Estimates, from a fitted model

For each compound: ML-estimated band gap energy [eV]; ML-estimated Debye temperature θ_D [K]
EuCuBi₂SeO₄ 1.2, 240
Nd₂FeS₄Cl 1.2, 280
Ga0.4Sb1.6Se0.3 0.57, 210
SrZrTl₂GeS₆ 2.1, 210
KSnP 1.1, 260
Rb₃SmCl₆ 6.1, 160
Mg₂In₀.₈Ga₀.₂AgTe₄ 1.7, 180
Gd2CoCrO6 1.4, 420
LiH₃ 7.4, 610
Bi₀.₅₅Sb₀.₄₅SeI [Pnma, orthorhombic] 1.4, 130
RbBaAs 1.1, 150
RbYS₁.₆Se₀.₄ 3.7, 280
K₃Nb₂SbSe₁₁ 1.5, 170
I₃Na 1.6, 100
Na₂GeSb₂ [Ibam, orthorhombic] 0.74, 180
Ga₀.₄₃In₀.₅₇Sb₀.₂₄As₀.₇₆ 0.50, 260
I₀.₉₈Cl₀.₀₂ 1.2, 100
InSe0.08S0.92 1.8, 210
Al₀.₀₂Hf₀.₉₈S₃ 2.1, 260
EuSc2HgSe5 1.2, 200
Cs₂SnI₅.₀₅Br₀.₉₅ 1.4, 100
RbGaSe2 2.7, 170
Cu₁.₄₉₂₅Li₀.₄₉₇₅Zn₁.₀₃Sn₀.₉₉Se₄ 1.2, 240
Zn0.66Hg0.34Sb 0.42, 200
Cu₂.₇₆NbRb₀.₂₄Se₄ 2.1, 210
YbNbCl₀.₀₄O₃.₉₆ 4.8, 450
FeGa₂.₈₈Al₀.₁₂ 0.41, 400
LaTl₂P₂S₇ 2.8, 200
Nd₂NiMnO₆ 1.5, 430
Sr₃CaO₄ 5.7, 450
Cu₃Tl₈Se₆ 0.63, 120
MnBr 3.1, 180